- amorphous Al51Si34Ca15 oxynitride with 6% N: ML-r2SCAN meta-GGA (remark: a learned potential made the glass) ε(0) 7.6
- GaIn$_2$SbS$_6$ (#11): ML-r2SCAN+rVV10 modulus of rigidity 20.2 GPa
- RhSbSe (P213), Au on Se's site, in the growth that favours it most: ML-r2SCAN with HSE06 band edges (remark: further charges may be stable) defect formation energy at mid-gap 1.46 eV
- Fe$_2$Zr$_4$Hf$_3$(001) surface (#2): ML-r2SCAN meta-GGA vacuum work function 3.43 eV